Estimates, from a fitted model

Columns: ML-estimated high-frequency dielectric constant; ML-estimated static permittivity
Nb2BaPb3Se9 = 10.3 39.2
CdH2 = 5.2 13.5
Ta2MgPb3O9 = 5.6 117
FeNa5F8 = 1.88 6.3
ZrEu2BaC2O10 = 3.52 14.2
Pnma I3In0.8Rh0.2 = 5.0 6.9
Ag3AlTe3 = 8.5 11.8
Nb3NaBr16 = 4.71 7.4
PtGa6Cl15 = 3.16 5.6
Ga2Se3O9 = 3.40 8.8
BaNd2Te4 = 8.0 15.7
Sn2Sb2Te4Se = 37.3 133
CsZr2CoF11 = 2.09 6.9
ZnSiF6 = 1.97 5.5
NdCrCaS4 = 7.5 18.5